Surrogate-model predictions for materials that may not exist (not simulated directly):

With ML-DFT-r2SCAN, we obtain for Zr2Ag6Ga [C2/m] a reflectance (450 nm) of 48.6 %. Calculations on BaMg6In4 [P-6m2] with ML-DFT-r2SCAN yield a reflectance (450 nm) of 72.3 %. Calculations on MgCuPd3Rh [I4/mcm] with ML-DFT-r2SCAN yield a reflectance (450 nm) of 60.7 %. With ML-DFT-r2SCAN, we obtain for ZnLaIn2Al2 [P-3m1] a reflectance (450 nm) of 66.3 %.